Estimates from a network trained on simulations for real and hypothetical materials (not simulated directly):

We ran ML-DFT-r2SCAN on a-ZrO2 with a crystalline Ti3HfN4 overlayer (remark: a learned potential made the glass) and found that its unrelaxed interfacial separation energy per unit area is 2.23 J/m^2. We ran ML-DFT-r2SCAN on a-HfO2 with a Ta3Pt overlayer (remark: a learned potential made the glass) and found that its unrelaxed interfacial separation energy per unit area is 3.34 J/m^2. We ran ML-DFT-r2SCAN on a-HfSiO4 with a Lu3In overlayer (remark: a learned potential made the glass) and found that its unrelaxed interfacial separation energy per unit area is 2.79 J/m^2. When a-Al2O3 with a PtRe overlayer, with 4.5 O/nm² at the interface is calculated with ML-DFT-r2SCAN (remark: a learned potential made the glass), the unrelaxed interfacial separation energy per unit area is 1.96 J/m^2.